Neural-network predictions for materials that may not exist (not calculations):

Cs3BAs2 in C2/c by ML-r2SCAN+rVV10 => shear modulus 7 GPa
Sc4In3Al in Im-3m by ML-GGA-PBEsol => shear modulus 33 GPa
La5Nb4 in Pnma by ML-r²SCAN => shear modulus 16 GPa
YTl3 in Pm-3m by ML-r²SCAN => shear modulus 18 GPa
MgWO3·3H2O in P212121 by ML-r2SCAN+U+rVV10 => shear modulus 22 GPa
BaPtZnAl in R3m by ML-r²SCAN => shear modulus 24 GPa
BaWO4-II by ML-r²SCAN => shear modulus 31 GPa
Sc6Nb5Cu3Po12As2Se2 in Fd-3m by ML-r²SCAN => shear modulus 32 GPa